Estimated by a model fitted to DFT

Im-3m W(110) on Pnma CoB(001) was studied in ML-r2SCAN+rVV10, where its work per unit area to separate the interface into two free surfaces equals 5.7 J/m2.

YSi₂(001) (I4₁/amd) on TaO₂(100) (P4₂/mnm) was studied in ML-r2SCAN+rVV10, where its work per unit area to separate the interface into two free surfaces equals 1.3 J/m2.

Ag(001) on a corundum-type In₂O₃(01−12) substrate was studied in ML-r2SCAN+rVV10 (remark: this method failed a lab check: a work of adhesion's change between two substrates), where its reversible work per unit area to separate the interface into two free surfaces equals 1.3 J/m2.

Rh(110) (Fm-3m) on NaF(100) (Fm-3m) was studied in ML-r2SCAN+rVV10 (remark: this method failed a lab check: work of separation), where its work per unit area to separate the interface into two free surfaces equals 0.5 J/m2.

Within ML-r2SCAN+rVV10, Y₂GeO₅(10-1) (C2/c) on BiF₃(010) (Pnma) is found to have a work per unit area to separate the interface into two free surfaces of 1.1 J/m2.

InN(10-10) (P6₃mc) on SrCO₃(001) (Pnma) was studied in ML-r2SCAN+rVV10, where its work per unit area to separate the interface into two free surfaces equals 1 J/m2.

Within ML-r2SCAN+rVV10, Ca(001) on a RuB₂(210) substrate (remark: this method has passed no lab check, and failed one on pairs that react) is found to have a reversible work per unit area to separate the interface into two free surfaces of 2.5 J/m2.

I-42d MgGeP2(110) on I41/amd HfSiO4(101) was studied in ML-r2SCAN+rVV10, where its work per unit area to separate the interface into two free surfaces equals 1.2 J/m2.

Within ML-r2SCAN+rVV10, Pb(111) (Fm-3m) on LaB₆(111) (Pm-3m) is found to have a work per unit area to separate the interface into two free surfaces of 0.9 J/m2.

Nb₂O₅(001) (C2/c) on SnO₂(100) (P4₂/mnm) was studied in ML-r2SCAN+rVV10, where its work per unit area to separate the interface into two free surfaces equals 1 J/m2.

Within ML-r2SCAN+rVV10, Mo₃Al₂C(100) (P4₁32) on AgCd₂GaS₄(110) (Pmn2₁) (remark: this method failed a lab check: work of separation) is found to have a work per unit area to separate the interface into two free surfaces of 1.7 J/m2.

Nb₃Sn(110) (Pm-3n) on Fe₂B(001) (I4/mcm) was studied in ML-r2SCAN+rVV10, where its work per unit area to separate the interface into two free surfaces equals 4.6 J/m2.

Within ML-r2SCAN+rVV10, P4/mmm FePd(101) on I4/mcm CuAl2(110) is found to have a work per unit area to separate the interface into two free surfaces of 3.7 J/m2.

Within ML-r2SCAN+rVV10, Ir(001) on a zinc blende-type BN(110) substrate (remark: this method failed its lab check) is found to have a reversible work per unit area to separate the interface into two free surfaces of 2.5 J/m2.

Within ML-r2SCAN+rVV10, CuAu(101) (P4/mmm) on HfH₂(101) (I4/mmm) is found to have a work per unit area to separate the interface into two free surfaces of 2.5 J/m2.

Pm-3n Nb3Au(111) on P-3m1 CaMg2N2(0001) was studied in ML-r2SCAN+rVV10 (remark: this method failed a lab check: work of separation), where its work per unit area to separate the interface into two free surfaces equals 2.5 J/m2.

C2/m Pt3Si(10-1) on Fm-3m CoSi2(111) was studied in ML-r2SCAN+rVV10, where its work per unit area to separate the interface into two free surfaces equals 3.1 J/m2.

YB₁₂(110) (Fm-3m) on Ta(110) (Im-3m) was studied in ML-r2SCAN+rVV10, where its work per unit area to separate the interface into two free surfaces equals 5.5 J/m2.

Sc(0001) on Ni2Si(101) (Co2Si structure) was studied in ML-r2SCAN+rVV10 (remark: this method has passed no lab check, and failed one on pairs that react), where its reversible work per unit area to separate the interface into two free surfaces equals 4 J/m2.

Within ML-r2SCAN+rVV10, Pbam Ru5Si3(010) on Pnma HfSi(110) is found to have a work per unit area to separate the interface into two free surfaces of 4.5 J/m2.

Within ML-r2SCAN+rVV10, Ga(010) on a NiSi(210) substrate (remark: this method has passed no lab check, and failed one on pairs that react) is found to have a reversible work per unit area to separate the interface into two free surfaces of 2.2 J/m2.

Within ML-r2SCAN+rVV10, CoPt(101) (P4/mmm) on ZrTe₅(010) (Cmcm) is found to have a work per unit area to separate the interface into two free surfaces of 0.9 J/m2.

NdZn(100) (Pm-3m) on La(0001) (P6₃/mmc) was studied in ML-r2SCAN+rVV10, where its work per unit area to separate the interface into two free surfaces equals 2 J/m2.

Within ML-r2SCAN+rVV10, Ta₅Si₃(211) (I4/mcm) on BiI₃(0001) (R-3) (remark: this method failed a lab check: work of separation) is found to have a work per unit area to separate the interface into two free surfaces of 0.8 J/m2.